Surrogate-model predictions

ML-predicted HSE06 predicts that H at an interstitial site with Al at a site normally held by Ca as its nearest neighbour in fluorite CaF2 has a binding energy (positive if they attract) (Al_Ca(+1) + H_i(+1) → Al_Ca–H_i(+2)) of 0.23 eV.
ML-estimated HSE06 gives a nearest-neighbor pair of Sn on the In site and Li replacing an In atom in bixbyite In2O3 a binding energy (positive if they attract) (Fermi level at mid-gap) of 0.87 eV.